1. InGaSeS₂ [Cmc2₁, no. 36]: ML-r2SCANh electronic part of the relative permittivity (εel) 6.10
2. NiSi on Ge(110): ML-r2SCAN with HSE06 band edges (remark: this method failed a lab check) n-type Schottky barrier 0.54 eV
3. VGe2 on Si(001): ML-r2SCAN with HSE06 band edges (remark: this method failed a lab check) n-type Schottky barrier 0.50 eV
4. Ru impurity in Mo at T = 600 K: ML-r2SCAN GB segregation free energy -0.95 eV
5. AlGaAsSb [Pmm2]: ML-r2SCAN estimated electronic band gap 0.42 eV
6. Ni₃Sn₄ in contact with Si (110): ML-r2SCAN with HSE06 band edges (remark: this method failed a lab check) n-type Schottky barrier 0.59 eV
7. apatite-type calcium arsenate fluoride: ML-r2SCAN (remark: without LO-TO splitting) maximum zone-center phonon frequency (no LO-TO splitting) 888 1/cm
8. YB₁₂ (110) (Fm3̄m)/MgO (100) (Fm3̄m) Schottky contact, lattice match 2: ML-r2SCAN+rVV10 with HSE06 band edges (remark: this method failed a lab check) n-type Schottky barrier 2.75 eV
9. Pd₃Sn in contact with GaAs (100): ML-r2SCAN with HSE06 band edges (remark: this method failed a lab check) n-type Schottky barrier 0.70 eV
10. CaF₂ (110) (Fm3̄m)/Sr₄As₂O (101) (I4/mmm) junction: ML-r2SCAN+rVV10 (remark: this method failed a lab check) W_sep 0.91 J/m^2
11. YCuF₅(131) slab [C2/c, no. 15]: an ML model of the study of adsorption in HSE06 (starting from r2SCAN's structures) energy of carbon adsorption with the Heyd–Scuseria–Ernzerhof (HSE06) functional 4.69 eV
12. Ra₃Al₄Ga₂O₁₂ [C2/m, no. 12]: ML-HSE06 estimated electronic band gap 5.06 eV